- Y3In2Ga4 in C2/m: ML-r2SCAN meta-GGA Debye temperature TD 323 K
- Ra2YWO6 in Cm: ML-r2SCAN+U Debye temperature TD 372 K
- Sr11Sb4Te5 in Cc: ML-r2SCAN+rVV10 Debye temperature TD 208 K
- Lu3NiInS7 in P6_3: ML-r2SCAN meta-GGA Debye temperature TD 288 K
- NiNTe in Immm: ML-r2SCAN+rVV10 Debye temperature TD 178 K
- InCoP2Rh4 in P2: ML-r2SCAN meta-GGA Debye temperature TD 367 K
- Sc4SeS2 in R-3m: ML-r2SCAN meta-GGA Debye temperature TD 430 K
- N18H12Y2O14 in P-1: ML-r2SCAN+rVV10 Debye temperature TD 363 K
- RhNb2S4 in P4/m: ML-r2SCAN meta-GGA Debye temperature TD 404 K
- AlSi3 in Pm-3m: ML-r2SCAN meta-GGA Debye temperature TD 516 K
- Ca6MgIn5 in Cmmm: ML-r2SCAN meta-GGA Debye temperature TD 254 K
- CaZrSb4 in P4/nmm: ML-r2SCAN meta-GGA Debye temperature TD 238 K
- ScGa6Rh6 in P6/mmm: ML-r2SCAN meta-GGA Debye temperature TD 375 K
- ZrSbAsP3 in F-43m: ML-r2SCAN+rVV10 Debye temperature TD 313 K
- AuNiGa5 in P4/mmm: ML-r2SCAN meta-GGA Debye temperature TD 201 K
- CoP2O6 in P-31m: ML-r2SCAN+U Debye temperature TD 746 K
- Sr3AsP in I-4: ML-r2SCAN+rVV10 Debye temperature TD 260 K
- C5H8BrIN2OS in P-1: ML-r2SCAN+rVV10 Debye temperature TD 218 K
- CaLaSi4 in Immm: ML-r2SCAN meta-GGA Debye temperature TD 403 K
- Mo5C6 in P63/mcm: ML-r2SCAN meta-GGA Debye temperature TD 800 K
- RbCdIn6SbS9 in R3m: ML-r2SCAN+rVV10 Debye temperature TD 226 K
- ZrPd2Zn in I4/mmm: ML-r2SCAN meta-GGA Debye temperature TD 294 K
- Ge3IrS4Br in P6_3mc: ML-r2SCAN meta-GGA Debye temperature TD 236 K
- Mn9Co7 in P4_332: ML-r2SCAN meta-GGA Debye temperature TD 502 K
- HfTa5C5 in C2/m: ML-r2SCAN meta-GGA Debye temperature TD 516 K
- Ti3Hf4ZrN8 in R-3m: ML-r2SCAN meta-GGA Debye temperature TD 619 K
- K2TlO(P2O7) in P4bm: ML-r2SCAN+U Debye temperature TD 306 K
- Ba4Co2O9 in P-3m1: ML-r2SCAN meta-GGA Debye temperature TD 333 K
- La3ZrCr4In2Fe in Pmm2: ML-r2SCAN meta-GGA Debye temperature TD 254 K
- La2NF2 in P-3m1: ML-r2SCAN+rVV10 Debye temperature TD 359 K
- TbAg2Sn2 in I4/mmm: ML-r2SCAN meta-GGA Debye temperature TD 201 K
- CsNaLiCeSb2 in R3m: ML-r2SCAN meta-GGA Debye temperature TD 188 K